Calculated results with some random noise added

With approximate HSE06, we obtain for the H interstitial next to an O self-interstitial (Hᵢ–Oᵢ) in monoclinic HfO₂ (P2₁/c, no. 14) a (2+/+) charge transition level above the VBM of 0.64 eV.
With approximate HSE06, we obtain for a P substitutional on Si next to an Y substitutional on Hf (P_Si–Y_Hf) in hafnon (HfSiO₄) a (0/2-) charge transition level above the VBM of 5.99 eV.